| Compound | Symmetry | Functional | Predicted band gap [eV] |
|---|---|---|---|
| hexagonal ZrSrB₂S₆ | P6₃/mmc, No. 194 | ML-rev-vdW-DF2 | 1.2 |
| cubic Y₄MnSbPd₁₈Pb | Im3̄m, No. 229 | ML-DFT (r2SCAN) | 0.0 |
| orthorhombic NiZnMn₂Ge₂O₈ | Imm2, No. 44 | ML-r2SCAN+U | 1.2 |
| triclinic SnRh₂BaGe | P1, No. 1 | ML-DFT (LDA) | 0.0 |